Estimated by a model fitted to DFT

We ran ML-r²SCAN+rVV10 on a film of tetragonal MgF2 (110) on orthorhombic Sr2PdO3 (001) and found that its work of separation per unit area is 0.5 J/m².
When Be (0001) on top of O-terminated PtCoO2 (0001) is calculated with ML-r²SCAN+rVV10 (remark: this method has passed no lab check, and failed one on pairs that react), the interface separation energy is 3.94 J/m².
We ran ML-r²SCAN+rVV10 on a film of cubic LaSb (100) on cubic Laves phase ScNi2 (110) and found that its work of separation per unit area is 2.25 J/m².
When a film of bct In (110) on monoclinic Nb2Se (001) is calculated with ML-r²SCAN+rVV10, the work of separation per unit area is 0.88 J/m².
We ran ML-r²SCAN+rVV10 on Fm-3m Ac(111) on Pmmn Ag3Sn(100) and found that its work of separation per unit area is 1.93 J/m².
We ran ML-r²SCAN+rVV10 on R-3m Y2C(10-14) on I4/mmm Ca2ZnN2(001) (remark: this method failed a lab check: work of separation) and found that its work of separation per unit area is 2.32 J/m².
When a film of body-centered cubic Na (110) on hexagonal PtSb (10-10) is calculated with ML-r²SCAN+rVV10, the work of separation per unit area is 1.37 J/m².
We ran ML-r²SCAN+rVV10 on a film of orthorhombic Ru2Si (100) on rhombohedral perovskite PrAlO3 (11-20) (remark: this method failed a lab check: work of separation) and found that its work of separation per unit area is 1.9 J/m².
We ran ML-r²SCAN+rVV10 on a film of SiO2 (101) (I-42d) on hexagonal BaAgSb (0001) and found that its work of separation per unit area is 1.71 J/m².
We ran ML-r²SCAN+rVV10 on Pt3Sn (111) on top of TaC (110) (remark: this method has passed no lab check, and failed one on pairs that react) and found that its interface separation energy is 4.1 J/m².
We ran ML-r²SCAN+rVV10 on a film of A15 Cr3Si (100) on tetragonal FePd (101) and found that its work of separation per unit area is 4.03 J/m².
When P6/mmm NdGa2(0001) on F-43m BeSe(111)A is calculated with ML-r²SCAN+rVV10 (remark: this method failed a lab check: work of separation), the work of separation per unit area is 1.9 J/m².